ML estimates for materials that may not exist (not simulated directly):

We ran ML-r²SCAN+rVV10 with HSE06 band edges on single-layer WSSe (Se side down) on a Tl(101̄0) electrode (remark: this method failed a lab check) and found that its electron barrier is 0.59 eV.
When Hf₆Zr₂C (Pmn2₁, no. 31) is calculated with ML-r2SCAN, the shear modulus is 62 GPa.
We ran ML-r2SCAN on the (Ca_Sc + Sc_Ca) defect complex in Ca₂Sc₂O₅ (R3̄m, no. 166) (charge: 0) and found that its energy to exchange two nearby atoms is 1.13 eV.
We ran an ML model of a dielectric-dependent hybrid + spin-orbit coupling on the junction between β-Al₀.₂₅Ga₁.₇₅O₃ and β-Al₁.₂₅In₀.₂₅Ga₀.₅O₃, strained to β-AlIn₀.₂₅Ga₀.₇₅O₃ (001) (remark: this method failed a lab check) and found that its electron barrier from the first layer into the second is 0.46 eV.
When CeWOs₂ (Fm3̄m, no. 225) is calculated with ML-r2SCAN, the bulk modulus is 231 GPa.
When a-SiO₂-HfO₂-WO₃ (molar ratio 72:15:13) is calculated with ML-r²SCAN+rVV10 (remark: a learned potential made the glass), the density is 3.67 g/cm³.
When the junction between AlN and Mg₀.₃₁₂₅Cd₀.₁₂₅Zn₀.₅₆₂₅O, strained to Al₀.₅Ga₀.₅N (0001) is calculated with ML-HSE06 + spin-orbit coupling (remark: this method failed a lab check), the electron barrier from the first layer into the second is -1.58 eV.
When Sc substituting for Mg in Mg₂PtO₄ (Imma, no. 74) is calculated with ML-HSE06 (remark: further charges may be stable), the transition level above valence band (+1/0) is 2.28 eV.
When a (211) slab of potassium metatantalate (KTaO₃) (P4₂/ncm, no. 138) (from the bulk band edges) is calculated with ML-r2SCAN, the ionization energy is 6.66 eV.
We ran ML-r2SCAN on the (111) surface of Sc6Ag2CO (Fm-3m) and found that its surface energy is 1.48 J/m2.
We ran ML-r2SCAN on a (100) slab of K₂Sn₃O₇ (Pnma, no. 62) and found that its ionization energy is 4.52 eV.
When GaAs0.1875Sb0.8125/InP on AlP0.25Sb0.75(001) is calculated with ML-HSE06 + spin-orbit coupling (remark: this method failed a lab check), the electron barrier from the first layer into the second is -0.28 eV.